Estimates for ideal, clean interfaces

crystal  functional  remark  work of separation [J/m²]
P-3m1 BaMg2Bi2(10-11) on Imm2 SrSi6N8(100)  ML-predicted r2SCAN+rVV10  -  1.02
Bi2O2Se(103)/BaTi2O5(001) interface  ML-predicted r2SCAN+rVV10  -  0.82
NbSb2(20-1)/GeSb2Te4(0001) interface  ML-predicted r2SCAN+rVV10  this method failed a lab check: work of separation  0.38
SrGa4(112)/BaAg2(112) interface  ML-predicted r2SCAN+rVV10  -  1.38